Surrogate-model predictions

Crystal	Method	Remark	Result
Pt (111)/TaP (101) stack	ML-r2SCAN+rVV10	-	work of interfacial separation 4.45 J m⁻²
I41/amd YSi2(101) on Pnma Sr2Si(001)	ML-r2SCAN+rVV10	this method failed a lab check: work of separation	work of interfacial separation 1.23 J m⁻²
Co2Si (100)/LaPb3 (100) stack	ML-r2SCAN+rVV10	-	work of interfacial separation 2.86 J m⁻²
Fd-3m HfMo2(100) on Fm-3m YH2(110)	ML-r2SCAN+rVV10	-	work of interfacial separation 3.1 J m⁻²
Ba (110) on top of W2C (101)	ML-r2SCAN+rVV10	this method has passed no lab check, and failed one on pairs that react	work of separation (WoS) 2.19 J m⁻²
Pm-3m YPd3(110) on I41/amd Mo2N(100)	ML-r2SCAN+rVV10	-	work of interfacial separation 3.07 J m⁻²
FePd (101)/Y4C5 (100) stack	ML-r2SCAN+rVV10	-	work of interfacial separation 2.03 J m⁻²
Be(0001) on Si-ended RuSi(111) (caesium chloride structure)	ML-r2SCAN+rVV10	this method has passed no lab check, and failed one on pairs that react	work of separation (WoS) 2.65 J m⁻²
P4/nmm BaHCl(001) on P42/mnm TiO2(110)	ML-r2SCAN+rVV10	-	work of interfacial separation 0.43 J m⁻²
PtIn2 (110)/NaO (10-10) stack	ML-r2SCAN+rVV10	this method failed a lab check: work of separation	work of interfacial separation 1.09 J m⁻²
TiSi2 (010) (Fddd)/ZnTe (111)B stack	ML-r2SCAN+rVV10	this method failed a lab check: work of separation	work of interfacial separation 0.96 J m⁻²
TbHg (100)/TiSi2 (021) (Cmcm) stack	ML-r2SCAN+rVV10	-	work of interfacial separation 3.03 J m⁻²
V3B4 (112)/ThP (100) stack	ML-r2SCAN+rVV10	-	work of interfacial separation 2.24 J m⁻²
YPt2 (100)/Y3Ge5 (010) stack	ML-r2SCAN+rVV10	-	work of interfacial separation 2.38 J m⁻²
MoP (10-10)/WC (10-10) stack	ML-r2SCAN+rVV10	-	work of interfacial separation 2.53 J m⁻²
CoSi2 (110)/Cs (110) stack	ML-r2SCAN+rVV10	-	work of interfacial separation 1.17 J m⁻²